ML estimates for materials that may not exist.

We ran ML-r2SCAN+rVV10 on Pbcn Mo2C(010) on F-43m HfPdSn(110) and found that its interface dipole barrier is 0.1 eV.

We ran ML-r2SCAN+rVV10 on MgBr<sub>2</sub> (0001) [P-3m1] with a Ga<sub>2</sub>AsP (100) [P-4m2] [zincblende (110)] overlayer, coincidence cell 2 and found that its interface dipole barrier is 0.2 eV.